# ML estimates for real and hypothetical materials (not calculations)

With ML-DFT (r2SCAN), we obtain for Pt6ZnBe8 in R-3, rhombohedral an imaginary part of the dielectric function at 633 nm of 15.4. Calculations on Ta3As2 in P21/m with ML-DFT (r2SCAN) yield an imaginary part of the dielectric function at 633 nm of 21.6. With ML-DFT (r2SCAN), we obtain for Sc6Zn7Ga7Cu2Ni2 in P2/m, monoclinic an imaginary part of the dielectric function at 633 nm of 20.5. Calculations on Co5Cu2Si in Pbam, orthorhombic with ML-DFT (r2SCAN) yield an imaginary part of the dielectric function at 633 nm of 19.6. With ML-DFT (r2SCAN), we obtain for Hf6P2N in C2/m, monoclinic an imaginary part of the dielectric function at 633 nm of 20.1. With ML-DFT (r2SCAN), we obtain for La3Mn2V2Zn6Pd21 in Pm-3, cubic an imaginary part of the dielectric function at 633 nm of 23.3. Calculations on Co3Pt4 in I4/mmm, tetragonal with ML-DFT (r2SCAN) yield an imaginary part of the dielectric function at 633 nm of 24.8. With ML-DFT (r2SCAN), we obtain for VCrPd2 in P4/mmm, tetragonal an imaginary part of the dielectric function at 633 nm of 25.2. Calculations on BaSc5Zn7 in Imm2, orthorhombic with ML-DFT (r2SCAN) yield an imaginary part of the dielectric function at 633 nm of 16.5. Calculations on La8Fe6Cu3Rh2Au3 in Cm, monoclinic with ML-DFT (r2SCAN) yield an imaginary part of the dielectric function at 633 nm of 20.2. With ML-DFT (r2SCAN), we obtain for V2Cr2GaPtAu in P6_3/m, hexagonal an imaginary part of the dielectric function at 633 nm of 24.2. Calculations on Dy10Hf2Ti3N10 in C2/m with ML-DFT (r2SCAN) yield an imaginary part of the dielectric function at 633 nm of 10.3. With ML-DFT (r2SCAN), we obtain for ZrCoPtAl in F-43m an imaginary part of the dielectric function at 633 nm of 18.3. With ML-DFT (r2SCAN), we obtain for Sn2NiIn3 in P4mm, tetragonal an imaginary part of the dielectric function at 633 nm of 24.8. Calculations on Ca2Ni4AgGe3 in P-4m2, tetragonal with ML-DFT (r2SCAN) yield an imaginary part of the dielectric function at 633 nm of 13.2. Calculations on CaY2CBi in P4/mmm, tetragonal with ML-DFT (r2SCAN) yield an imaginary part of the dielectric function at 633 nm of 7.1. Calculations on Ti2ZnN2 in P4/mbm, tetragonal with ML-DFT (r2SCAN) yield an imaginary part of the dielectric function at 633 nm of 15.8. Calculations on Mg3O2Zn2 in Cmmm, orthorhombic with ML-DFT (r2SCAN) yield an imaginary part of the dielectric function at 633 nm of 9.9. With ML-DFT (r2SCAN), we obtain for CaScCo4 in F-43m an imaginary part of the dielectric function at 633 nm of 22.1. With ML-r2SCAN+rVV10, we obtain for RhGe4 in P4/nbm, tetragonal an imaginary part of the dielectric function at 633 nm of 30.4. With ML-DFT (r2SCAN), we obtain for Zr5Pb2B8 in P-6m2, hexagonal an imaginary part of the dielectric function at 633 nm of 20.1. Calculations on MnFe24B2C9 in Fmm2, orthorhombic with ML-DFT (r2SCAN) yield an imaginary part of the dielectric function at 633 nm of 22.8. Calculations on ScPd5B2 in I4/mmm, tetragonal with ML-DFT (r2SCAN) yield an imaginary part of the dielectric function at 633 nm of 23.2. With ML-r2SCAN+rVV10, we obtain for As10S3 in R-3m, rhombohedral an imaginary part of the dielectric function at 633 nm of 21.6. Calculations on Sr2Fe2Si2N in C2/m, monoclinic with ML-DFT (r2SCAN) yield an imaginary part of the dielectric function at 633 nm of 13.3. With ML-DFT (r2SCAN), we obtain for MgTiAu2 in P4/mmm, tetragonal an imaginary part of the dielectric function at 633 nm of 16.2. With ML-r2SCAN+rVV10, we obtain for Ba2In2Sb2P in P-1, triclinic an imaginary part of the dielectric function at 633 nm of 12.6. Calculations on V4AuC2S in P-6m2 with ML-DFT (r2SCAN) yield an imaginary part of the dielectric function at 633 nm of 23.0. Calculations on Mg5ZnAg in P4/mmm, tetragonal with ML-DFT (r2SCAN) yield an imaginary part of the dielectric function at 633 nm of 23.4. Calculations on Zr3Pd12In in P-6m2 with ML-DFT (r2SCAN) yield an imaginary part of the dielectric function at 633 nm of 37.2. With ML-DFT (r2SCAN), we obtain for TaRh2Au2 in I4/m an imaginary part of the dielectric function at 633 nm of 29.3. Calculations on CoTiGa2 in Cmme with ML-DFT (r2SCAN) yield an imaginary part of the dielectric function at 633 nm of 20.7.